Q: What does ML-DD-RSH-CAM give for a Mg-for-Cu substitution (Mg(Cu)) in CdCu2SiTe4 (space group I-42m, tetragonal) (remark: further charges may be stable)?
A: The transition level below conduction band (+1/0) is 0.02 eV.

Task: estimate the ML-DD-RSH-CAM result for a Sc antisite on the Sr site (Sc(Sr)) in Sc2SrO4 (space group Cmcm, orthorhombic) (remark: further charges may be stable).
Answer: transition level below conduction band (+1/0) 0.38 eV

Task: estimate the ML-r2SCAN with HSE06 band edges result for a S antisite on the Ca site (S(Ca)) in CaBeS2 (space group Pna21, orthorhombic) (remark: further charges may be stable).
Answer: transition level below conduction band (+1/0) 3.27 eV

Task: estimate the ML-r2SCAN with HSE06 band edges result for a N-for-C substitution (N(C)) in Ge2C (space group Fm-3m, cubic) (remark: further charges may be stable).
Answer: transition level below conduction band (+1/0) 0.04 eV

Task: estimate the ML-HSE result for F on Se's site in CsSnSe3 (space group P-1) (remark: further charges may be stable).
Answer: transition level below conduction band (+1/0) 0.49 eV

Task: estimate the ML-HSE result for an I-for-O substitution (I(O)) in GeS2O6 (space group P21/c, monoclinic) (remark: further charges may be stable).
Answer: transition level below conduction band (+1/0) 2.14 eV

Task: estimate the ML-r2SCAN with HSE06 band edges result for Si on Al's site in Al2AsP (space group P-4m2) (remark: further charges may be stable).
Answer: transition level below conduction band (+1/0) 0.05 eV

Task: estimate the ML-r2SCAN with HSE06 band edges result for F vacancy in BaZnF4 (space group Cmc21) (remark: further charges may be stable).
Answer: transition level below conduction band (+1/0) 1.77 eV

Task: estimate the ML-HSE result for Al on Mg's site in Mg3(BO3)2 (space group R-3c) (remark: further charges may be stable).
Answer: transition level below conduction band (+1/0) 1.09 eV

Task: estimate the ML-HSE result for a Nd-for-Cd substitution (Nd(Cd)) in ordered Zn0.5Cd0.5In2Si0.5Sn0.5As4 (space group Cm, monoclinic) (remark: further charges may be stable; 4f levels left out).
Answer: transition level below conduction band (+1/0) 0.01 eV

Task: estimate the ML-r2SCAN+rVV10 with HSE06 band edges result for F on Te's site in Bi2Te3 (space group C2/m) (remark: further charges may be stable).
Answer: transition level below conduction band (+1/0) 0.00 eV

Task: estimate the ML-r2SCAN+rVV10 with HSE06 band edges result for interstitial N (N(i)) in HfSi6IN9 (space group P4/nmm, tetragonal) (remark: further charges may be stable).
Answer: transition level below conduction band (+1/0) 2.77 eV

Task: estimate the ML-r2SCAN with HSE06 band edges result for interstitial As (As(i)) in AlSi4As (space group Pmn21, orthorhombic) (remark: further charges may be stable).
Answer: transition level below conduction band (+1/0) 0.60 eV

Q: What does ML-HSE give for a Lu antisite on the Te site (Lu(Te)) in LuAgTe2 (space group P-62m, hexagonal) (remark: further charges may be stable)?
A: The transition level below conduction band (+1/0) is 0.62 eV.

Task: estimate the ML-HSE result for a P-for-Si substitution (P(Si)) in Mg2Si (space group Fm-3m, cubic) (remark: further charges may be stable).
Answer: transition level below conduction band (+1/0) 0.00 eV

Q: What does ML-HSE give for a Tm-for-Cd substitution (Tm(Cd)) in ZnCd2SrTe4 (space group I-4, tetragonal) (remark: further charges may be stable; 4f levels left out)?
A: The transition level below conduction band (+1/0) is 0.04 eV.

Q: What does ML-HSE give for interstitial Ga (Ga(i)) in ordered Ga0.75Al0.25P (space group I-42m, tetragonal) (remark: further charges may be stable)?
A: The transition level below conduction band (+1/0) is 0.03 eV.

Q: What does ML-r2SCAN with HSE06 band edges give for a Fe-for-Y substitution (Fe(Y)) in Y2O3 (space group Ia-3, cubic) (remark: further charges may be stable)?
A: The transition level below conduction band (+1/0) is 4.54 eV.

Q: What does ML-r2SCAN with HSE06 band edges give for a Si-for-N substitution (Si(N)) in Al17O21N3 (space group P1, triclinic) (remark: further charges may be stable)?
A: The transition level below conduction band (+1/0) is 1.79 eV.

Task: estimate the ML-r2SCAN with HSE06 band edges result for a F-for-O substitution (F(O)) in SnSrO3 (space group Pm-3m, cubic) (remark: further charges may be stable).
Answer: transition level below conduction band (+1/0) 0.00 eV

Task: estimate the ML-HSE result for a S-for-P substitution (S(P)) in ZnP2 (space group P21/c, monoclinic) (remark: further charges may be stable).
Answer: transition level below conduction band (+1/0) 0.84 eV

Q: What does ML-DD-RSH-CAM give for a Tl antisite on the Ba site (Tl(Ba)) in Ba2TlSbO6 (space group Fm-3m, cubic) (remark: further charges may be stable)?
A: The transition level below conduction band (+1/0) is 0.48 eV.

Task: estimate the ML-DD-RSH-CAM result for a Nb-for-Ti substitution (Nb(Ti)) in TiO2 (space group Pbcn, orthorhombic) (remark: further charges may be stable).
Answer: transition level below conduction band (+1/0) 0.69 eV

Q: What does ML-DD-RSH-CAM give for a P vacancy (V(P)) in MgSiAsP (space group I212121, orthorhombic) (remark: further charges may be stable)?
A: The transition level below conduction band (+1/0) is 0.94 eV.